Machine-learning estimates, not calculations

Formula, Method, Work of separation [J/m²]
P-62m Pt2Ge(10-11) on Im-3m Nb(100), ML-estimated r²SCAN+rVV10, 4.97